These calculated values have been blurred a little, so none is exact

Task: estimate the approximate HSE result for H migration by the interstitial mechanism in InGaZnO4 (P2/m) (ordered crystalline, charge +1).
Answer: ΔEm ([0 1 0] direction) 0.76 eV